1. CuSeCN in R3m, No. 160: ML-DD-r2SCANH with spin-orbit coupling estimated E_gap 3.60 eV
2. LiIO4·3H2O in P63mc: ML-HSE estimated E_gap 4.69 eV
3. K₂SrCu(NO₂)₆ in Fmmm, No. 69: ML-HSE estimated E_gap 2.64 eV
4. ScAg₃B₂F₁₃ in P1̄, No. 2: ML-HSE estimated E_gap 0.51 eV
5. Hf₃WTe₄ in P4̄3m, No. 215: ML-HSE estimated E_gap 0.00 eV
6. Hg₆Zn₇GaTe₇Se₇ in R3, No. 146: ML-HSEsol estimated E_gap 0.21 eV
7. Y₂W₃O₇S₂ in Amm2, No. 38: ML-HSE estimated E_gap 1.98 eV
8. Ca2Ge2As3P in C2: ML-HSE estimated E_gap 1.46 eV
9. K₂LiAsF₆ in Pmmn, No. 59: ML-HSE estimated E_gap 6.36 eV
10. BiGaHfNiO₈ in Imm2, No. 44: ML-HSE estimated E_gap 1.52 eV
11. SrCu₂TiO₄ in P3₁21, No. 152: ML-HSE estimated E_gap 3.15 eV
12. AgScTi₂O₆ in Pnma, No. 62: ML-DD-r2SCANH with spin-orbit coupling estimated E_gap 4.00 eV